A fitted model's guesses for possibly hypothetical materials (not calculations).

compound	space group	method	result
CsCl-type HoRh(100) on a hexagonal Mo2GaC(0001) substrate	-	ML-r2SCAN+rVV10	work function of HoRh minus that of Mo2GaC -0.4 eV
Sc4Pt2Ga5	No. 10	ML-r2SCAN	min. plasma freq. 3.0 eV
Ag3CrO3N	No. 31	ML-r2SCAN shifted to the HSE06 gap	refractive index at 589 nm 3.0
YMgZn3	No. 63	ML-r2SCAN	root-mean-square Fermi velocity 5.6 ×10⁵ m/s
MnPtGe	Pnma	ML-r2SCAN	free-carrier plasma energy without interband screening 4.0 eV
Nb4CrSb4	No. 87	ML-r2SCAN	T_Debye 297 K
CeHfAg6	No. 187	ML-PBEsol	ρ_calc 11 g/cm³
Pt2InMg	Pmmn	ML-r2SCAN	reflectivity (650 nm) 65 %
Cu2Zn13Te14	No. 6	ML-r2SCAN	total magnetic moment per atom 0.00 μB per atom
K(H3PO4)(H2PO4)	No. 14	ML-r2SCAN	mean acoustic wave velocity 2.3 km/s
RhGe2	Pnnm	ML-r2SCAN+rVV10	cell volume per atom 17 A^3/atom
ScAl3Ir4	No. 5	ML-r2SCAN	best-axis ρλ 26 ×10⁻¹⁶ Ω m²
Mn4Co4Rh4SnSc3	Cmmm	ML-r2SCAN	magnetization 0.98 T
Hf8Ti8FeCu7Au8	P4mm	ML-r2SCAN	imaginary part of the interband dielectric function at 5 eV 9
Lu4Ni7Ge6	No. 87	ML-r2SCAN	imaginary part of the interband dielectric function at 1 eV 26
RhMgPt2Ge2	No. 164	ML-r2SCAN	free-carrier plasma energy without interband screening 5.7 eV